Learned estimates of DFT results (not first-principles results)

1. (110) Rh3Nb2 surface (space group Immm, #71): ML-r2SCAN WF 4.6 eV
2. Rb2Na4MgCd2Se6 (space group P1): ML-HSE06 predicted band-gap energy 2.6 eV
3. PtCoO2(01−12) (delafossite type) with a TiN(001) overlayer: ML-r²SCAN+rVV10 (remark: this method failed a lab check) work of separation 2.2 J/m^2
4. melt-quenched amorphous Si-Sr-Ta-O-N (cation ratio Si:Sr:Ta = 87:8:5, N/(N+O) = 0.21): ML-r2SCAN (remark: a learned potential made the glass) predicted band gap including tail states 3.1 eV
5. Zr3Sc16Zn2Si13 (space group I41/amd): ML-PBEsol formation enthalpy -0.8 eV/atom
6. monolayer GaS/Sn(100) interface: ML-r²SCAN+rVV10 with HSE06 band edges (remark: this method failed a lab check) Schottky barrier height for electrons 0.7 eV
7. Th2BiN2 (space group I4/mmm, #139), neutral vacant N site (Va_N), N-rich: ML-r2SCAN E_f 3.8 eV
8. melt-quenched amorphous Ge–As–Sb (21 at.% Ge, 51 at.% As and 28 at.% Sb): ML-r²SCAN+D3 (remark: a learned potential made the glass) per-atom formation energy 0.0 eV/atom
9. amorphous S77Ge13Zn10 oxide: ML-r²SCAN+rVV10 (remark: a learned potential made the glass) Young modulus 43 GPa
10. Zn3CaS4 (space group I-42m, #121), at 300 K: ML-r2SCAN monoisotopic lattice thermal conductivity 5 W/mK
11. indium (In) (space group I41/amd, #141), ruthenium dissolved at low concentration: ML-r2SCAN solution enthalpy referenced to the pure solute element 1.2 eV
12. Tc2TiPaZr (space group P-62c, #190): ML-r2SCAN bulk modulus K 165 GPa
13. β-Al1.25Ga0.75O3/β-In0.25Ga1.75O3 interface on β-AlGaO3(010): an ML model of a dielectric-dependent hybrid+SOC (remark: this method failed a lab check) valence-band offset (first layer minus the second layer) -0.1 eV
14. ZnSe(001)/Ti3Sb interface: ML-r2SCAN interfacial energy γ -0.1 J/m^2
15. (10-10) BaAgP surface (space group P63/mmc, #194): ML-RPBE hydrogen adsorption energy calculated with the RPBE functional 0.1 eV
16. PdGa5 on α-Ga2O3(11-20): ML-r²SCAN with HSE06 band edges (remark: this method failed a lab check) Schottky barrier height for electrons 0.6 eV